# Properties predicted by machine learning for materials that may not exist

interface between CuZn(110) and PbWO4(101) (scheelite structure) / ML-r²SCAN+rVV10 / interfacial spacing d: 2.38 angstrom
NiAl(110) on SnO2(100) (rutile structure) / ML-r²SCAN+rVV10 / interfacial spacing d: 1.33 angstrom
interface between Pt3Sn(111) and KBr(001) (rock salt structure) / ML-r²SCAN+rVV10 / interfacial spacing d: 3.00 angstrom
interface between Pt(001) and SrMoO4(001) (scheelite structure) / ML-r²SCAN+rVV10 / interfacial spacing d: 2.02 angstrom
interface between K(110) and PtSi(111) (MnP structure) / ML-r²SCAN+rVV10 / interfacial spacing d: 1.96 angstrom
CoAl(110) on TiO2(101) (anatase structure) / ML-r²SCAN+rVV10 / interfacial spacing d: 1.61 angstrom
Sn(100) on Mo2N(100) (anti-anatase structure) / ML-r²SCAN+rVV10 / interfacial spacing d: 2.37 angstrom
interface between CuZn(110) and NiSi2(110) (fluorite structure) / ML-r²SCAN+rVV10 / interfacial spacing d: 2.03 angstrom
interface between Pt(001) and Ti2N(111) (anti-rutile structure) / ML-r²SCAN+rVV10 / interfacial spacing d: 1.93 angstrom
Cu3Au(111) on Si2N2O(010) (sinoite structure) / ML-r²SCAN+rVV10 / interfacial spacing d: 1.82 angstrom
Co(0001) on Sr-ended SrZrO3(101) (orthorhombic perovskite structure) / ML-r²SCAN+rVV10 / interfacial spacing d: 2.47 angstrom
interface between Tl(0001) and MgO(110) (rock salt structure) / ML-r²SCAN+rVV10 / interfacial spacing d: 2.55 angstrom
interface between Cu3Au(111) and Ti-terminated Ti5Si3(0001) (Mn5Si3 structure) / ML-r²SCAN+rVV10 / interfacial spacing d: 1.40 angstrom
interface between Co(0001) and TiSi2(111) (C49 structure) / ML-r²SCAN+rVV10 / interfacial spacing d: 1.62 angstrom
interface between Co(0001) and WO2(100) (tugarinovite structure) / ML-r²SCAN+rVV10 / interfacial spacing d: 1.74 angstrom
interface between Fe(110) and NbSi2(0001) (C40 structure) / ML-r²SCAN+rVV10 / interfacial spacing d: 2.07 angstrom
interface between Be(0001) and MoN(10−10) (δ-MoN structure) / ML-r²SCAN+rVV10 / interfacial spacing d: 1.57 angstrom
interface between CuAu(101) and Si3N4(10−10) (β-silicon nitride structure) / ML-r²SCAN+rVV10 / interfacial spacing d: 1.97 angstrom
Al(001) on TaN-ended Ta2N(10−11) (ε-Fe2N structure) / ML-r²SCAN+rVV10 / interfacial spacing d: 1.60 angstrom
Ga(010) on Nb2C(01−12) (anti-CdI2 structure) / ML-r²SCAN+rVV10 / interfacial spacing d: 1.51 angstrom
Cu(111) on B-ended AlB2(0001) (aluminium diboride structure) / ML-r²SCAN+rVV10 / interfacial spacing d: 1.86 angstrom
interface between Bi(0001) and MoO3(100) (molybdite structure) / ML-r²SCAN+rVV10 / interfacial spacing d: 2.30 angstrom
interface between Al(001) and YSi(111) (CrB structure) / ML-r²SCAN+rVV10 / interfacial spacing d: 1.98 angstrom
interface between K(110) and Al-terminated V2AlC(0001) (211 MAX structure) / ML-r²SCAN+rVV10 / interfacial spacing d: 3.10 angstrom